Machine-learning estimates, not calculations

| crystal | space group | case | method | remark | result |
|---|---|---|---|---|---|
| zircon (ZrSiO4) | - | nearest-neighbour configuration of the Sr-on-Zr substitution and K occupying one Zr site | ML-HSE06 | - | Fermi-level-dependent binding energy at the valence band's top -1.06 eV |
| HfZrO4 | Pc | substitutional W on the Hf site paired with the N_i defect at nearest-neighbour distance, an ordered alloy | ML-predicted HSE06 | - | binding energy (positive if they attract) (W_Hf(-2) + N_i(-1) → W_Hf–N_i(-3)) 0.27 eV |
| theta-Al2O3 | - | first-neighbour pair formed by one Mn atom in place of a host Al atom and the Ni-on-Al substitution | estimated HSE06 | shallow levels aren't counted | transition level above valence band (0/-1) 2.28 eV |
| c-In2O3 | - | Mg at an In site beside an As atom occupying an O site | ML-estimated HSE06 | shallow levels aren't counted | +4/+2 charge-state transition energy above the VBM 1.58 eV |
| monoclinic ZrO2 | - | C replacing a Zr atom paired with F substituting for O | ML-estimated HSE06 | shallow levels aren't counted | (+1/-1) level measured from the valence band maximum 3.99 eV |
| cuprite Cu2O | - | complex of Si substituting for O and Cl at a site normally held by O at nearest-neighbour separation | ML-predicted HSE06 | - | reaction energy gain for Cl_O(+1) + Si_O(0) → Cl_O–Si_O(+1) 0.16 eV |
| quartz-type GeO2 | - | substitutional gallium on the germanium sublattice paired with magnesium substituting for germanium | ML-HSE06 | shallow levels aren't counted | transition level for 0/-1 relative to the VBM 1.97 eV |
| monoclinic HfO2 | - | first-neighbour pair formed by interstitial O and substitutional P on the Hf site | ML-predicted HSE06 | shallow levels aren't counted | thermodynamic +1/-1 level above the valence band 2.05 eV |
| wurtzite GaN | - | substitutional fluorine on the nitrogen sublattice next to substitutional sodium on the gallium sublattice | ML-estimated HSE06 | - | neutral-state association energy 6.68 eV |
| ZnSe | F-43m | interstitial Co atoms in charge state +1, zinc-blende | estimated HSE06 | - | migration barrier 0.44 eV |
| bulk 2H-MoS2 | - | interstitial Li atom paired with a single In atom replacing Mo at nearest-neighbour distance | ML-estimated HSE06 | - | binding energy (positive if they attract) (Fermi level at the valence band's top) 0.47 eV |
| β-Si3N4 | - | complex of Ga at a site normally held by Si and a single Y atom replacing Si at nearest-neighbour separation | surrogate HSE06 | - | binding energy (positive if they attract) (Ga_Si(-1) + Y_Si(-1) → Ga_Si–Y_Si(-2)) -0.72 eV |
| quartz (SiO2) | P3221 | nearest-neighbour configuration of Ba occupying one Si site and an interstitial K atom | ML-estimated HSE06 | shallow levels aren't counted | +1/0 thermodynamic level (from VBM) 1.91 eV |
| diamond-cubic Ge | Fd-3m | interstitial Ni immediately neighbouring the Zn-on-Ge substitution | ML-HSE06 | - | binding energy (positive if they attract) (Zn_Ge(-2) + Ni_i(0) + 2 h⁺ → Zn_Ge–Ni_i(0)) 0.74 eV |
| wurtzite AlN | - | Mo_Al substitution paired with a Co_i interstitial | ML-HSE06 | shallow levels aren't counted | +1/0 ionization level above the VBM 3.79 eV |
| InP | F-43m | interstitial Mn in charge state 0, zinc-blende | ML-predicted r2SCAN | - | hopping barrier for long-range diffusion 0.66 eV |
| 3C-SiC | - | Al on Si's site next to Be on Si's site | ML-predicted HSE06 | shallow levels aren't counted | 0/-1 level relative to the VBM 0.34 eV |
| rutile SnO2 | - | Co interstitial as a nearest neighbour of the Co_i defect | ML-estimated HSE06 | - | binding energy (positive if they attract) (Fermi level at the valence band's top) -2.2 eV |
| La2O3 | - | +5 state of Ta_i, hexagonal | surrogate r2SCAN | - | diffusion barrier 1.94 eV |
| h-BN | P63/mmc | silver replacing a boron atom next to a C_i interstitial | estimated HSE06 | - | binding energy (positive if they attract) (between neutral defects) 3.79 eV |
| LiTaO3 | - | W in interstitial configuration in charge state +4, rhombohedral | ML-HSE06 | - | kinetic barrier to long-range diffusion 3.3 eV |
| CuAu-I ordered InGaAs2 | P-4m2 | complex of yttrium on the indium site and a F_i interstitial, an ordered alloy | ML-estimated HSE06 | shallow levels aren't counted | transition level above valence band (+1/-1) 0.1 eV |
| InGaZnO4 | P2/m | Ti-on-In substitution directly beside substitutional Cd on the Zn site, an ordered alloy | ML-estimated HSE06 | - | energy gain upon Cd_Zn(0) + Ti_In(+1) → Cd_Zn–Ti_In(+1) 0.12 eV |
| zinc blende SiGe | - | substitutional C impurity at the Si site adjacent to vanadium at an interstitial site, ordered arrangement of the alloy atoms | ML-DFT-HSE06 | - | binding energy (positive if they attract) (Fermi level at the conduction band's bottom) 0.45 eV |
| diamond cubic Si | Fd-3m | interstitial vanadium (V, which isn't a vacancy) next to interstitial vanadium (V, which isn't a vacancy) | estimated DFT-HSE06 | shallow levels aren't counted | (+1/+2) defect level above the top of the valence band 0.42 eV |
| rhombohedral LaAlO3 | - | Co_int^+1 | ML-r2SCAN | - | migration enthalpy 2.17 eV |
| ZnO | - | Te_int, q = 0, wurtzite | surrogate r2SCAN | - | migration enthalpy 0.8 eV |
| zinc-blende GaP | - | nearest-neighbour configuration of the Ga monovacancy and one F atom in an interstitial position | ML-estimated HSE06 | - | pair binding energy (v_Ga(0) + F_i(0) → v_Ga–F_i(0)) 2.03 eV |
| bromellite (BeO) | - | interstitial F next to interstitial Li | ML-estimated HSE06 | shallow levels aren't counted | transition level above valence band (+2/+1) 0.4 eV |
| anatase TiO2 | - | interstitial Fe in the first coordination shell of one Si atom in place of a host Ti atom | estimated HSE06 | - | binding energy (positive if they attract) (Si_Ti(0) + Fe_i(+1) → Si_Ti–Fe_i(+1)) 0.25 eV |
| cubic diamond (C) | - | extra Cl atom between lattice sites next to substitutional Mg on the C site | ML-predicted HSE06 | - | binding energy at E_F = the valence band's top 2.82 eV |
| zinc-blende GaAs | F-43m | Cu on Ga's site next to interstitial N | surrogate HSE06 | - | energy released by the reaction Cu_Ga(-2) + N_i(0) → Cu_Ga–N_i(-2) 0.31 eV |